Values estimated by a neural network for materials that may not exist

compound  symmetry  case  functional  result
MgZr7V4Pd4  P-1, No. 2  -  ML-r2SCAN  rigidity modulus 40.0 GPa
Cu4Ge6Se3S3  P-31m, No. 162  neutral Cu vacancy, copper-rich environment  ML-r2SCAN  formation energy 0.21 eV